- P63/mmc MoTe2(0001) on R-3m LaCuO2(01-12): ML-r2SCAN+rVV10 interface dipole 0.3 eV
- film of IrP₃(100) on monoclinic ZrO₂(110): ML-r2SCAN+rVV10 interface dipole 1.9 eV
- film of KMgF₃(110) on PbClF(001): ML-r2SCAN+rVV10 interface dipole -0.2 eV
- film of Ca₂AsI(10-11) on CuAlSe₂(110): ML-r2SCAN+rVV10 interface dipole -1.2 eV
- film of Tl(0001) on GdScO₃(110): ML-r2SCAN+rVV10 interface dipole 1.0 eV
- film of tetragonal MoO₂(101) on WS₂(0001): ML-r2SCAN+rVV10 interface dipole -0.6 eV
- film of Mo₂GaC(0001) on Ba₂HfS₄(001): ML-r2SCAN+rVV10 interface dipole 2.4 eV
- film of KPrS₂(10-14) on AgTaF₆(110): ML-r2SCAN+rVV10 interface dipole -1.5 eV
- R-3m Sb(0001) on P-3m1 CaMg2Sb2(10-11): ML-r2SCAN+rVV10 interface dipole 0.4 eV
- film of Ag₂SiO₃(001) on BaS(100): ML-r2SCAN+rVV10 interface dipole 1.3 eV
- film of Co₂MnSi(111) on Ba₄Sb₂O(001): ML-r2SCAN+rVV10 interface dipole 1.4 eV
- film of Pt₂B(0001) on CuGaS₂(101): ML-r2SCAN+rVV10 interface dipole 0.3 eV